Machine-learning estimates, not calculations

{"compound": "quartz (SiO2)", "space_group": "P3221", "system": "F_O-N_i pair", "method": "ML-estimated HSE06", "remark": "shallow levels aren't counted", "distance of the +3/+2 level below the conduction band [eV]": 7.69}
{"compound": "monoclinic HfO2", "system": "Lu_Hf-Mo_Hf complex", "method": "surrogate HSE06", "binding energy evaluated at the conduction band's bottom [eV]": -0.44}
{"compound": "anatase TiO2", "system": "nearest-neighbor pair of a nitrogen interstitial and an extra, interstitial iron atom", "method": "estimated HSE06", "binding energy at E_F = mid-gap [eV]": -0.15}
{"compound": "zinc-blende InP", "space_group": "F-43m", "system": "silver replacing an indium atom paired with zirconium on the indium site", "method": "estimated HSE06", "binding energy (positive if they attract) (Fermi level at the valence band's top) [eV]": 0.13}